compound & method & remark & electron injection barrier [eV] \\
\hline
BiGaO3(001) with a NbSe2(0001) overlayer, lattice match 3 & ML-r²SCAN+rVV10 with HSE06 band edges & this method failed a lab check & 1.42 \\
SnSe(111) [Cmcm] with a β-W(110) overlayer & ML-r²SCAN+rVV10 with HSE06 band edges & this method failed a lab check & 0.14 \\
P63/mmc Mg(10-11) on Pmn21 Ag3PSe4(010) & ML-r²SCAN+rVV10 with HSE06 band edges & this method failed a lab check & 0.47 \\
Pm-3m NbRh3(110) on Fm-3m MgS(100) & ML-r²SCAN+rVV10 with HSE06 band edges & this method failed a lab check & 1.23 \\
YF3(010) with a FeNi3(111) overlayer & ML-r²SCAN+rVV10 with HSE06 band edges & this method failed a lab check & 3.73 \\
LuNbO4(010) with a PtTe(0001) overlayer & ML-r²SCAN+rVV10 with HSE06 band edges & this method failed a lab check & 1.48 \\
CaO(100) with a Pt(100) overlayer & ML-r²SCAN+rVV10 with HSE06 band edges & this method failed a lab check & 2.88 \\
CaCN2(01-12) with a Ni3C(01-12) overlayer & ML-r²SCAN+rVV10 with HSE06 band edges & this method failed a lab check & 2.45 \\